All results below come from a machine-learned surrogate that estimates what the named method would give; none is a calculation or measurement. Some random noise has been added.

The interface segregation energy for the Yb/Si(001) heterointerface hosting one Nb atom in an interstitial position (remark: an idealized interface), according to surrogate r2SCAN, is about -1.2 eV.
Note that the surrogate HSE06 complex binding energy (positive if bound) for neutral pair from neutral constituents for the Ru$_{Zn}$–O$_{i}$ center in zincblende ZnS is 3.1 eV.
With surrogate r2SCAN, the segregation energy (negative when the best interface site is more stable than a site inside the semiconductor) for the S_Si substitutional defect at the Si(001) face beneath a layer of ScGe (CrB type) (remark: an idealized interface) is -4.49 eV.
The total binding energy (neutral cluster relative to all its separate neutral parts, positive if bound) that surrogate HSE06 assigns to a vacancy whose nearest neighbours include two Bi and one C in diamond cubic Si (Fd-3m) is about 4.2 eV.
The surrogate HSE06 value of the Eb (neutral pair from neutral constituents, energy released on pairing) for a defect pair of a H interstitial and a Nb interstitial in silicon is about 1.6 eV.
Note that the surrogate HSE06 pair binding energy for neutral defects (positive means attraction) for B_Si–Bi_Si in zinc-blende Si₀.₅Ge₀.₅ (ordered alloy) is 1.2 eV.
